Machine-learning estimates, not calculations

1. SiC (P63mc), Si-site Ba with an adjacent Si vacancy carrying total charge +2, 4H: ML-r2SCAN migration barrier 5.16 eV
2. YF3, Pd_int in charge state +3, orthorhombic: ML-estimated r2SCAN rate-limiting migration barrier 2.03 eV
3. Ge, vacancy-assisted Li on Ge sites (with V_Ge) in charge state -1, diamond-cubic: ML-HSE06 migration barrier 1.32 eV
4. HfO2 (Pca21), nitrogen migration by the interstitial mechanism, polar orthorhombic, charge -1: ML-r2SCAN kinetic barrier to long-range diffusion 0.91 eV
5. rock-salt TaC, Sr_Ta bound to a nearest-neighbour Ta vacancy: ML-estimated r2SCAN migration enthalpy 4.6 eV
6. WS2 (P63/mmc), interstitial Li diffusion, bulk 2H, charge +1: ML-predicted r2SCAN migration barrier 0.76 eV
7. GaAs (F-43m), Cr_int(+2), zinc-blende: ML-predicted r2SCAN kinetic barrier to long-range diffusion 0.71 eV
8. monoclinic ZrO2, interstitial Co atoms carrying total charge 0: estimated r2SCAN kinetic barrier to long-range diffusion 2.04 eV
9. Cu2O (Pn-3m), +2 state of Cd interstitial, cuprite: ML-r2SCAN migration barrier 0.36 eV
10. SiO2, H_i(+1), α-quartz: ML-predicted HSE06 migration enthalpy 0.42 eV
11. zinc-blende CdTe, N_int in charge state 0: ML-estimated r2SCAN kinetic barrier to long-range diffusion 0.82 eV
12. TiO2 (I41/amd), Ta interstitial, q = +2, anatase: ML-estimated HSE06 activation energy for migration 1.6 eV
13. AlAs (F-43m), interstitial Sb atom [-1], zinc-blende: ML-estimated HSE06 energy barrier for diffusion (excluding formation) 0.91 eV
14. C54 TiSi2, Pt(Si) diffusing via V(Si): surrogate r2SCAN migration energy 1.4 eV
15. Si3N4 (P63/m), Pt migration by the interstitial mechanism, β-phase, charge +2: ML-estimated HSE06 migration barrier 0.72 eV
16. fluorite-type CoSi2, Si-site Te with an adjacent Si vacancy: ML-estimated r2SCAN diffusion barrier 2.19 eV
17. LiTaO3 (R3c), interstitial Hf atom, q = +4, rhombohedral: ML-predicted HSE06 migration enthalpy 3.48 eV
18. SrTiO3 (I4/mcm), 0 state of interstitial Zn atoms, tetragonal: ML-predicted r2SCAN rate-limiting migration barrier 1.09 eV
19. Al2O3 (C2/m), interstitial tin diffusion, θ-phase, charge +2: ML-predicted r2SCAN long-range migration barrier 1.3 eV
20. rhombohedral YOF, 0 state of W(Y) diffusing via V(Y): estimated HSE06 migration energy 3.49 eV
21. GaN, +1 state of Ta interstitial, wurtzite: surrogate r2SCAN diffusion barrier 1.52 eV
22. hexagonal La2O3, 0 state of the Ag interstitial: surrogate r2SCAN migration barrier 0.68 eV
23. Sc2O3 (Ia-3), interstitial Cl atom in charge state +3, bixbyite: ML-predicted r2SCAN hopping barrier for long-range diffusion 2.18 eV
24. AlN (P63mc), C atom at an interstitial site, q = 0, wurtzite: surrogate r2SCAN long-range migration barrier 1.72 eV
25. Y3Al5O12, mobile interstitial Ru [+2], garnet: estimated HSE06 migration barrier 1.31 eV
26. In2O3 (Ia-3), +1 state of Ni_int, bixbyite: ML-estimated r2SCAN rate-limiting migration barrier 0.67 eV
27. zinc-blende ZnS, +1 state of interstitially diffusing Li: ML-estimated r2SCAN kinetic barrier to long-range diffusion 0.59 eV
28. bulk 2H-MoS2, +2 state of Ta_int: ML-r2SCAN energy barrier for diffusion (excluding formation) 1.65 eV
29. ZnO (P63mc), Co migration by the interstitial mechanism, wurtzite, charge +3: estimated HSE06 migration barrier 1.25 eV
30. HfSiO4 (I41/amd), Ar migration by the interstitial mechanism, zircon-type, charge 0: ML-estimated r2SCAN migration energy 0.17 eV
31. NiSi, N_Ni + V_Ni complex, orthorhombic: ML-estimated r2SCAN activation energy for migration 2.17 eV
32. zinc-blende GaP, Pd_int in charge state +1: ML-r2SCAN hopping barrier for long-range diffusion 0.43 eV